We used a machine-learned model to estimate what the named method would give for every value below; these are not calculations or measurements. Some random noise has been added.

In the ML-predicted r2SCAN meta-GGA description of substitutional arsenic at the interface that Si(001) forms with Sc2Pt (relaxed from COD 2106085) (remark: an idealized interface), the segregation energy (final minus initial energy as the dopant leaves the semiconductor interior for the best interface site) is about -0.61 eV.
For a single nitrogen interstitial at the amorphous B0.9Hf0.1O1.55/Si(001) interface (remark: an idealized interface; a learned potential made the glass), the ML-predicted r2SCAN meta-GGA segregation energy (final minus initial energy as the dopant leaves the semiconductor interior for the best interface site) is -1.02 eV.
System: germanium occupying one Si site located at the Si(110)/ScGa3 boundary (remark: an idealized interface); functional: ML-predicted r2SCAN meta-GGA; bulk-to-interface transfer energy (dopant energy at the best interface site minus that in the semiconductor): 0.0 eV.
According to ML-predicted r2SCAN meta-GGA, the interfacial segregation energy for substitutional gallium on the Si site located at the Si(110)/NbB2 boundary (remark: an idealized interface) equals -1.36 eV.
